Estimates, from a fitted model

# ML-estimated shear modulus [GPa]; ML-estimated enthalpy of formation [eV/atom]; ML-estimated melting temperature [kelvin]; ML-estimated Debye temperature [K]
BeGa₂O₄ is 110 -2.5 1900 670
LaCo₂ is 27 -0.10 1300 212
Co₂.₄₃Fe₀.₄₇Sr₀.₁₂Al₁.₉₈Ge₀.₁Si₂.₉O₁₂ is 100 -2.7 1700 718
TlCdGaTe2S is 15 -0.51 930 153
Hf3Ti2 is 46 -0.03 1900 250
TaScEu₂O₇ is 80 -3.5 2300 435
Dy2Si1.9Zr0.1O7 [C2/m] is 66 -3.6 2200 490
SrPr2Al2O7 is 110 -3.6 2000 570
MnSnF₄ is 19 -2.6 820 268
MnTe₀.₂₅Se₀.₇₅ is 14 -0.74 1400 193
Ho₀.₅Lu₀.₅ is 27 -0.10 1700 179
Rb₃Al₂Cu₃F₁₅ is 28 -2.9 1100 354
Al0.8Co3.16Zn3.16W0.88 is 74 -0.16 1300 389
CrSbF is 30 -1.3 1200 265
NiNbV is 71 -0.15 1600 378
VPH5BrO6 is 20 -1.6 720 361
KSrF₃ is 23 -3.7 1400 336
GdP4In is 38 -0.68 1300 312
F is 3.5 -0.22 78 157
BeSb2 is 36 -0.04 1000 304
SrNd2Gd2O7 is 63 -3.6 2300 384
Al0.8Co6.07Fe0.25Ti0.88 is 69 -0.25 1500 429
OsCl₄ is 8 -0.57 470 147
Ga0.8Fe6.24F0.08W0.88 is 80 -0.05 1500 385